Estimated by a model fitted to DFT

rutile TiO2 (P42/mnm), Ge on Ti's site next to Se on O's site by ML-estimated HSE06 (remark: shallow levels aren't counted) -> ε(+2/0) referenced to the valence band edge 1.22 eV
fluorite-type CoSi2, Ta on the Si site paired with a Si vacancy by ML-predicted r2SCAN -> migration barrier 2.16 eV
hafnon, HfSiO4, Ba on Hf's site next to Lu on Hf's site by ML-predicted HSE06 -> equilibrium binding energy at mid-gap -0.59 eV
rhombohedral LaAlO3, first-neighbour pair formed by an extra H atom between lattice sites and Cu at a site normally held by La by ML-estimated HSE06 -> defect-pair binding energy for Cu_La(+1) + H_i(+1) → Cu_La–H_i(+2) 0.82 eV
m-HfO2, nearest-neighbor pair of a V_Hf vacancy and substitutional Li on the Hf sublattice by estimated HSE06 -> energy released by the reaction Li_Hf(-3) + v_Hf(0) → Li_Hf–v_Hf(-3) 1.07 eV
β-Si3N4 (P63/m), Ca-on-Si substitution and O occupying one N site side by side by surrogate HSE06 -> binding energy associated with Ca_Si(-2) + O_N(+1) → Ca_Si–O_N(-1) 2.88 eV
alpha-quartz SiO2 (P3221), Cd at a Si site next to an O atom at an interstitial site by ML-HSE06 -> binding energy (attraction positive) for Cd_Si(+1) + O_i(+1) → Cd_Si–O_i(+2) 1.74 eV
bixbyite Sc2O3, Cl on O's site next to Re on Sc's site by estimated HSE06 -> stabilization energy of the pair in Cl_O(+1) + Re_Sc(+1) → Cl_O–Re_Sc(+2) 0.05 eV
HfZrO4 (Pc), S_O-Y_Hf pair, an ordered alloy by ML-estimated HSE06 -> neutral-state association energy 1.27 eV
wurtzite GaN, complex of a Be atom occupying a Ga site and a Cu atom at an interstitial site by ML-HSE06 -> binding energy (positive if they attract) (between neutral defects) 4.17 eV
rhombohedral YOF, S_i^+2 by ML-predicted HSE06 -> diffusion barrier 1.44 eV
zinc-blende GaSb (F-43m), Ga in place of one Sb atom paired with In on the Ga site by ML-estimated HSE06 -> binding energy with the Fermi level at the valence band's top 0.35 eV